Machine-learning estimates, not calculations

At the ML-predicted HSE06 hybrid DFT level, the germanium-manganese pair (Ge_{Ga}–Mn_{Ga}) in wurtzite gallium mononitride (No. 186) shows an association energy for neutral pair from neutral constituents (energy released on pairing) of 2.12 eV.